ML-r²SCAN+U and HSE06 predicts that KFeGe₂O₆ in #15 has an ε_s of 9.5.
ML-r2SCAN gives Ta2Zn4Ge3O12 in Pmn21 an ε_s of 15.4.
ML-r2SCAN gives Sr₂RhF₇ in #14 an ε_s of 8.1.
ML-r²SCAN0 predicts that K₂CuMo₂P₆O₂₃ in #14 has an ε_s of 7.2.
ML-r²SCAN+U and HSE06 gives LiMnCrO₄ in #74 an ε_s of 10.1.
ML-r2SCAN predicts that YSc₃I₄O₄ in #82 has an ε_s of 15.2.
ML-B3LYP gives Ba₄ZrZnO₇ in #156 an ε_s of 21.6.
ML-r2SCAN gives NaSr₂PuO₆ in #14 an ε_s of 13.3.
ML-r2SCAN predicts that Ge₃Se₄ in #2 has an ε_s of 17.3.
ML-r2SCAN gives YZnPTe in #7 an ε_s of 18.7.
ML-r²SCAN and r²SCAN+rVV10 gives CaSr2S3 in P-3m1 an ε_s of 10.5.
ML-r2SCAN predicts that BaVO₃Br in #62 has an ε_s of 13.7.
ML-r²SCAN and r²SCAN+rVV10 gives Y[B(OH)4](SO4)·2H2O in P-1 an ε_s of 6.29.
ML-r2SCAN predicts that ScAsF₇ in #4 has an ε_s of 8.8.
ML-r²SCAN+rVV10 gives In₃SbSe₃ in #156 an ε_s of 12.1.
ML-r²SCANh predicts that yttrium molybdate in #167 has an ε_s of 6.7.
ML-r²SCANh predicts that CsLiZrS₃ in #63 has an ε_s of 21.1.
ML-r²SCAN+U and HSE06 gives CoTi2O5 in Cmcm an ε_s of 21.5.
ML-r2SCAN gives SbYNa₂O₂S₂ in #99 an ε_s of 38.6.
ML-r²SCAN and r²SCAN+rVV10 gives C₁₂H₂₂Co₅O₁₄ in #2 an ε_s of 4.67.
ML-r²SCAN+rVV10 and HSE06 gives CuS₂O₆Cl₂ in #2 an ε_s of 4.75.
ML-r²SCAN, with HSE06's ε∞ predicts that ZnFeGaO₄ in #74 has an ε_s of 13.2.
ML-r2SCAN predicts that Gd₂SiAt₂ in #76 has an ε_s of 21.0.
ML-r²SCAN+rVV10 gives In₂O₂(O₂) in #2 an ε_s of 10.1.